Estimates, from a fitted model

For the model, PbZr0.54Ti0.46O3 gets an ML-estimated static dielectric constant ε(0) of 217.
For the model, Si0.05Ga1.95O3 gets an ML-estimated fundamental gap of 5.14 electron volts.
For the model, K9 O27 Pr5 V6 gets an ML-estimated fundamental gap of 3.36 electron volts.
For the model, Dy0.75Lu0.25Bi2ClO4 gets an ML-estimated elastic constant C44 of 26 gigapascals.
For the model, CrN0.9312Nb0.0388 (Fm-3m, cubic) gets an ML-estimated Young's modulus E of 284 GPa.
For the model, Be2 Cl22 Hg3 Rb12 gets an ML-estimated formation enthalpy per atom of -1.82 eV/atom.
For the model, Pd1 Pt2 (P-3m1, trigonal) gets an ML-estimated incompressibility of 232 GPa.
For the model, Zn0.93Hg0.07Te gets an ML-estimated fundamental gap of 1.89 electron volts.
For the model, Hg2 N3 V1 (Cmc21, orthorhombic) gets an ML-estimated formation enthalpy per atom of -0.03 eV/atom.
For the model, BaCuSe0.9S0.1F gets an ML-estimated IP of 4.65 eV.
For the model, Cu3NbS3.74Se0.26 gets an ML-estimated thermal conductivity κ of 5.6 W m⁻¹ K⁻¹.
For the model, CuTe3AuS4 gets an ML-estimated fundamental gap of 1.99 electron volts.